Machine-learning estimates, not calculations

Task: estimate the ML-predicted HSE06 result for Fe on Hf's site next to Te on O's site in baddeleyite-type HfO2 (remark: shallow levels aren't counted).
Answer: ε(+7/+5) − E_V 0.37 eV